A fitted model's guesses for possibly hypothetical materials (not simulated directly).

compound & symmetry & case & functional & remark & (+/0) defect level above the top of the valence band [eV] \\
\hline
cubic NbCu3Te4 & P-43m & substitutional F on the Te site & ML-r2SCAN+rVV10 with HSE06 band edges & further charges may be stable & 1.04 \\
Hf3Ni4As4 & I-42m & As vacancy & ML-r2SCAN with HSE06 band edges & further charges may be stable & 0.63 \\
TiSn2O4 & P42/mbc & Cl on O's site & ML-r2SCAN with HSE06 band edges & further charges may be stable & 1.40 \\
Li4VNb3O12 & R3 & W on Nb's site & ML-DFT-HSE06 & further charges may be stable & 3.54 \\
CaCN2 & R-3m & S on N's site & ML-r2SCAN with HSE06 band edges & further charges may be stable & 2.67 \\
monoclinic SiGeSe4O12 & P21/m & substitutional Cl on the O site & ML-DD-RSH-CAM & further charges may be stable & 3.72 \\
monoclinic Zn7MgO8 & Cm & substitutional Br on the O site & ML-DFT-HSE06 & further charges may be stable & 2.80 \\
hexagonal yttrium trifluoride (YF3) & P63/m & substitutional O on the F site & ML-r2SCAN with HSE06 band edges & further charges may be stable & 2.05 \\